Predictions of a model fitted to DFT for possibly hypothetical materials

Calculations on a Pt vacancy in vacancy-ordered double perovskite Rb2PtI6 with ML-r²SCAN+rVV10 with HSE06 band edges (remark: further charges may be stable) yield a (-/0) defect level above the top of the valence band of 0.89 eV.